Estimated by a model fitted to DFT

We ran surrogate r²SCAN+rVV10 on P-62m Pd2Ge(10-10) on Fm-3m PaN(100) and found that its work of separation per unit area is 3.14 J m⁻².
When HfSe₃(001) (P2₁/m)/Bi₄Si₃O₁₂(110) (I4̄3d) is calculated with surrogate r²SCAN+rVV10, the work of separation per unit area is 0.24 J m⁻².
When Co₂AlSi₂(0001) (P3̄m1)/HfSe₃(101̄) (P2₁/m) is calculated with surrogate r²SCAN+rVV10 (remark: this method failed a lab check: work of separation), the work of separation per unit area is 1.02 J m⁻².
When Fd-3m LaRu2(100) on Fd-3m La2Sn2O7(100) is calculated with surrogate r²SCAN+rVV10 (remark: this method failed a lab check: work of separation), the work of separation per unit area is 4.03 J m⁻².
We ran surrogate r²SCAN+rVV10 on ErMg(100) (Pm3̄m)/MgGeO₃(110) (C2/c) (remark: this method failed a lab check: work of separation) and found that its work of separation per unit area is 2.23 J m⁻².
When Ir(100) (Fm3̄m)/Nd₂O₃(011̄1) (P3̄m1) is calculated with surrogate r²SCAN+rVV10 (remark: this method failed a lab check: work of separation), the work of separation per unit area is 1.89 J m⁻².
When Cmcm BaPd(010) on Pnma NiSi(001) is calculated with surrogate r²SCAN+rVV10, the work of separation per unit area is 1.87 J m⁻².
When P63/mmc Re(0001) on I-42d CaGeN2(110) is calculated with surrogate r²SCAN+rVV10 (remark: this method failed a lab check: work of separation), the work of separation per unit area is 2.43 J m⁻².
We ran surrogate r²SCAN+rVV10 on NdSe(100) (Fm3̄m)/CuAl(001) (C2/m) and found that its work of separation per unit area is 1.76 J m⁻².
When YRh₂(111) (Fd3̄m)/Ge₄As₂Te₇(0001) (R3̄m) is calculated with surrogate r²SCAN+rVV10 (remark: this method failed a lab check: work of separation), the work of separation per unit area is 2.06 J m⁻².
When Pm-3m LaPb3(100) on F-43m BAs(110) is calculated with surrogate r²SCAN+rVV10 (remark: this method failed a lab check: work of separation), the work of separation per unit area is 1.31 J m⁻².
We ran surrogate r²SCAN+rVV10 on Pd₃Sn(111) (Pm3̄m)/ZnSnF₆(011̄2) (R3̄) (remark: this method failed a lab check: work of separation) and found that its work of separation per unit area is 0.39 J m⁻².
We ran surrogate r²SCAN+rVV10 on V₅Si₃(101) (I4/mcm)/Ti₅Al₂C₃(0001) (R3̄m) and found that its work of separation per unit area is 4.28 J m⁻².
When Pm-3m Ba3SnO(100) on Fd-3m Ge(100) is calculated with surrogate r²SCAN+rVV10 (remark: this method failed a lab check: work of separation), the work of separation per unit area is 1.66 J m⁻².
We ran surrogate r²SCAN+rVV10 on Fd-3m SrPd2(110) on Pbam Ca2SnO4(101) (remark: this method failed a lab check: work of separation) and found that its work of separation per unit area is 1.53 J m⁻².
We ran surrogate r²SCAN+rVV10 on Hf₅Si₃(0001) (P6₃/mcm)/Ti₄O₅(101) (I4/m) and found that its work of separation per unit area is 3.5 J m⁻².
We ran surrogate r²SCAN+rVV10 on Th(110) (Fm3̄m)/ZrGeO₄(001) (I4₁/a) (remark: this method failed a lab check: work of separation) and found that its work of separation per unit area is 2.48 J m⁻².
We ran surrogate r²SCAN+rVV10 on YbIn(110) (Pm3̄m)/SrPd₅(101̄0) (P6/mmm) and found that its work of separation per unit area is 3.69 J m⁻².
We ran surrogate r²SCAN+rVV10 on YGe(010) (Cmcm)/NiAs(101̄1) (P6₃/mmc) and found that its work of separation per unit area is 2.52 J m⁻².
We ran surrogate r²SCAN+rVV10 on TiIr₃(111) (Pm3̄m)/Fe₃C(010) (Pnma) and found that its work of separation per unit area is 5.2 J m⁻².
When Ti(101̄0) (P6₃/mmc)/TiH₂(101) (I4/mmm) is calculated with surrogate r²SCAN+rVV10, the work of separation per unit area is 3.15 J m⁻².
When Pd₃S(110) (Cmcm)/CoSn₂(100) (I4/mcm) is calculated with surrogate r²SCAN+rVV10, the work of separation per unit area is 2.71 J m⁻².
We ran surrogate r²SCAN+rVV10 on PtAl(110) (P2₁3)/NbAs₂(001) (C2/m) and found that its work of separation per unit area is 3.06 J m⁻².
We ran surrogate r²SCAN+rVV10 on P4/nmm NdOBr(001) on Pnma Sb2S3(100) and found that its work of separation per unit area is 0.18 J m⁻².
When P42/mnm IrO2(101) on P6/mmm SrPd5(0001) is calculated with surrogate r²SCAN+rVV10, the work of separation per unit area is 2.71 J m⁻².
We ran surrogate r²SCAN+rVV10 on TmAu(100) (Pm3̄m)/Y₂Ti₂O₇(100) (Fd3̄m) (remark: this method failed a lab check: work of separation) and found that its work of separation per unit area is 2.13 J m⁻².
When Fm-3m Rh(110) on P-6m2 WC(11-20) is calculated with surrogate r²SCAN+rVV10, the work of separation per unit area is 4.81 J m⁻².
We ran surrogate r²SCAN+rVV10 on CaO(100) (Fm3̄m)/MgGeP₂(101) (I4̄2d) and found that its work of separation per unit area is 0.65 J m⁻².
When Pm-3m YB6(111) on Pmmn Cu3Al(001) is calculated with surrogate r²SCAN+rVV10, the work of separation per unit area is 2.06 J m⁻².
When TiAl(110) (P4/mmm)/Ti₂InN(101̄0) (P6₃/mmc) is calculated with surrogate r²SCAN+rVV10, the work of separation per unit area is 1.88 J m⁻².
When Cmcm BaPd(010) on Fm-3m CrN(100) is calculated with surrogate r²SCAN+rVV10 (remark: this method failed a lab check: work of separation), the work of separation per unit area is 1.2 J m⁻².
When LaCuO₃(112̄0) (R3̄c)/Cu₃TaSe₄(110) (P4̄3m) is calculated with surrogate r²SCAN+rVV10 (remark: this method failed a lab check: work of separation), the work of separation per unit area is 0.92 J m⁻².